Provenance: each value below was estimated by a machine-learned model emulating the named method, and none was calculated or measured. Some random noise has been added.

Going by ML-predicted HSE06, the pairing energy for neutral defects (positive means attraction) for a vacancy of N next to H on O's site in Si2N2O (Cmc21) should be 0.72 eV.
Note on a Pt–B defect pair (Pt_Al–B_La) in rhombohedral perovskite lanthanum aluminum oxide: binding energy Eb (positive if bound) for neutral pair from neutral constituents with ML-predicted HSE06 is 0.1 eV.
As for a substitutional selenium impurity at the oxygen site complexed with a palladium interstitial in rock-salt magnesia, the binding energy E_b (neutral defects, positive means attraction) with ML-predicted HSE06 comes out at 0.70 eV.
The E_bind for neutral defects (positive = bound) obtained with ML-predicted HSE06 for Ag(La)-Cr(i) in rhombohedral LaAlO3 is 5.9 eV.
